Machine-learning estimates, not calculations

[ML-predicted DFT-HSE06] GaAs, Hf-for-Ga substitution next to a Be-for-Ga substitution: binding energy (neutral pair from neutral constituents, positive = bound) = 1.67 eV
[ML-predicted DFT-HSE06] rhombohedral LaAlO3, interstitial H atom next to a Cl-for-O substitution: binding energy ((Cl_O-H_i)× from Cl_O• + H_i′, positive = bound) = 0.42 eV
[estimated DFT-HSE06] HfZrO4 (Pc, No. 7), Zr vacancy next to a W-for-Hf substitution, an ordered alloy: binding energy (Fermi level at the host's own trapped hole's level, positive = bound) = 0.22 eV
[surrogate DFT-HSE06] sphalerite (ZnS), P-for-S substitution next to an As-for-Zn substitution (remark: shallow levels aren't counted): (0/+1) donor level above the valence band = 0.29 eV